Surrogate-model predictions

## Ca<sub>2</sub>Al<sub>2</sub>O<sub>5</sub>(010) (Ima2) on AlN(11-20) (P6<sub>3</sub>mc)
ML-predicted r²SCAN+rVV10 results
work of separation per unit area: 2.64 J/m2

## LaMg(100) (Pm-3m) on NiB(111) (Cmcm)
ML-predicted r²SCAN+rVV10 results
work of separation per unit area: 3.01 J/m2

## Be(0001) (P6<sub>3</sub>/mmc) on HfMo<sub>2</sub>(111) (Fd-3m)
ML-predicted r²SCAN+rVV10 results
work of separation per unit area: 4.3 J/m2

## LaRhO<sub>3</sub>(001) (Pnma) on Ba<sub>2</sub>MgWO<sub>6</sub>(110) (Fm-3m)
ML-predicted r²SCAN+rVV10 results
work of separation per unit area: 1.11 J/m2

## Pnma PtSi(011) on P-62m Pd2Ge(10-10)
ML-predicted r²SCAN+rVV10 results
work of separation per unit area: 2.75 J/m2

## ZnF<sub>2</sub>(101) (P4<sub>2</sub>/mnm) on AlTaO<sub>4</sub>(001) (Pbcn)
ML-predicted r²SCAN+rVV10 results
work of separation per unit area: 2.16 J/m2

## I4/mcm Co2B(211) on Fm-3m Pt(110)
ML-predicted r²SCAN+rVV10 results
work of separation per unit area: 4.43 J/m2

## TaN-terminated Ta<sub>2</sub>N(10−11) covered by Ni(111)
ML-predicted r²SCAN+rVV10 results
remark: this method has passed no lab check, and failed one on pairs that react
interface separation energy: 3.39 J/m2

## C2/m TaSb2(10-1) on P63/mmc Cd(10-10)
ML-predicted r²SCAN+rVV10 results
work of separation per unit area: 0.96 J/m2

## KTaO<sub>3</sub>(110) covered by Cu(001)
ML-predicted r²SCAN+rVV10 results
remark: this method failed a lab check: a work of adhesion's change between two substrates
interface separation energy: 0.93 J/m2

## NbRu(101) (P4/mmm) on NbP(001) (I4<sub>1</sub>md)
ML-predicted r²SCAN+rVV10 results
work of separation per unit area: 4.43 J/m2

## Ag(001) on V-ended VB2(0001) (aluminium diboride structure)
ML-predicted r²SCAN+rVV10 results
remark: this method has passed no lab check, and failed one on pairs that react
interface separation energy: 3.18 J/m2

## P63mc GaN(11-20) on P-3m1 Ba3MgNb2O9(0001)
ML-predicted r²SCAN+rVV10 results
work of separation per unit area: 1.29 J/m2

## Ti<sub>2</sub>AlN(0001) (P6<sub>3</sub>/mmc) on Gd<sub>2</sub>BiO<sub>2</sub>(103) (I4/mmm)
ML-predicted r²SCAN+rVV10 results
work of separation per unit area: 3.17 J/m2

## P63/mmc Co(10-11) on I41/amd HfSiO4(100)
ML-predicted r²SCAN+rVV10 results
remark: this method failed a lab check: work of separation
work of separation per unit area: 0.95 J/m2

## zinc blende-structured SiC(110) covered by Ce(001)
ML-predicted r²SCAN+rVV10 results
remark: this method failed its lab check
interface separation energy: 3.2 J/m2

## P4/mbm Hf3Ge2(100) on P6/mmm YSi2(10-11)
ML-predicted r²SCAN+rVV10 results
work of separation per unit area: 2.6 J/m2

## Os(0001) on VC(110) (rock salt structure)
ML-predicted r²SCAN+rVV10 results
remark: this method has passed no lab check, and failed one on pairs that react
interface separation energy: 5.44 J/m2

## BaSnO<sub>3</sub>(110) (Pm-3m) on AgAuF<sub>4</sub>(100) (I4/mcm)
ML-predicted r²SCAN+rVV10 results
work of separation per unit area: 1.31 J/m2

## Ni<sub>3</sub>S<sub>2</sub>(10-11) (R32) on NbP(001) (I4<sub>1</sub>md)
ML-predicted r²SCAN+rVV10 results
work of separation per unit area: 3.23 J/m2

## Ta(111) (Im-3m) on PdTe(10-11) (P6<sub>3</sub>/mmc)
ML-predicted r²SCAN+rVV10 results
work of separation per unit area: 3.62 J/m2

## Fm-3m Au(111) on Fm-3m PtSn2(111)
ML-predicted r²SCAN+rVV10 results
work of separation per unit area: 1.71 J/m2

## P63/mmc CuScO2(11-20) on Pm-3m SrTiO3(110)
ML-predicted r²SCAN+rVV10 results
work of separation per unit area: 1.47 J/m2

## TaB<sub>2</sub>(0001) (P6/mmm) on Nb<sub>3</sub>B<sub>4</sub>(001) (Immm)
ML-predicted r²SCAN+rVV10 results
work of separation per unit area: 4.97 J/m2

## N-terminated tungsten carbide-structured TaN(0001) covered by Co(0001)
ML-predicted r²SCAN+rVV10 results
remark: this method has passed no lab check, and failed one on pairs that react
interface separation energy: 3.7 J/m2

## SrCN<sub>2</sub>(01-12) (R-3m) on SrTa<sub>2</sub>O<sub>6</sub>(100) (Pnma)
ML-predicted r²SCAN+rVV10 results
work of separation per unit area: 1.06 J/m2

## Zr(0001) (P6<sub>3</sub>/mmc) on Ti<sub>3</sub>O(0001) (P-31c)
ML-predicted r²SCAN+rVV10 results
work of separation per unit area: 3.89 J/m2

## Cmcm NiB(111) on P63/mcm Sc5Ge3(10-10)
ML-predicted r²SCAN+rVV10 results
work of separation per unit area: 3.17 J/m2

## Fm-3m Ca(111) on P63/mcm Sc5Si3(0001)
ML-predicted r²SCAN+rVV10 results
work of separation per unit area: 1.68 J/m2

## anatase-structured TiO<sub>2</sub>(101) covered by K(110)
ML-predicted r²SCAN+rVV10 results
remark: this method failed a lab check: a work of adhesion's change between two substrates
interface separation energy: 1.05 J/m2

## I4/mmm Gd2BiO2(001) on I-4 ZnIn2Te4(100)
ML-predicted r²SCAN+rVV10 results
remark: this method failed a lab check: work of separation
work of separation per unit area: 1.72 J/m2

## LiAlO<sub>2</sub>(100) covered by Ca(001)
ML-predicted r²SCAN+rVV10 results
remark: this method failed a lab check: a work of adhesion's change between two substrates
interface separation energy: 0.49 J/m2